{"formula": "In2Cu3Ni2F15", "sg": "R-3m, rhombohedral", "case": "(01-18) surface", "xc": "ML-r²SCAN+U", "surface formation energy [J/m²]": 0.52}
{"formula": "C18H18N2", "sg": "P-1", "xc": "ML-r²SCAN+rVV10", "electron band mass [m_e]": 4.3}
{"formula": "amorphous SiO2–HfO2 dielectric stack incorporating a layer of V–Be–O with cation fractions of 75% V and 25% Be", "xc": "ML-r2SCAN", "remark": "a learned potential made the glass; this method failed a lab check; the HfO2 is largely crystalline", "Vt shift [V]": -0.088}
{"formula": "TiPt8/H-terminated diamond(111) interface", "xc": "ML-r²SCAN with HSE06 band edges", "remark": "this method failed a lab check", "electron injection barrier [eV]": 4.76}
{"formula": "Ho2ReH6", "sg": "Fm-3m, cubic", "xc": "ML-r2SCAN", "G [GPa]": 46.3}
{"formula": "LiNi(SO4)2", "sg": "P-1, triclinic", "xc": "ML-r²SCAN+U", "electron band mass [m_e]": 8.3}
{"formula": "Na(100) (Im-3m)/Cu2MgSiSe4(110) (Pmn2_1) contact", "xc": "ML-r²SCAN+rVV10 with HSE06 band edges", "remark": "this method failed a lab check", "electron injection barrier [eV]": 0.25}
{"formula": "Li3MnNb3O7", "sg": "P3m1", "xc": "ML-r²SCAN+U and HSE06", "ε_inf": 6.31}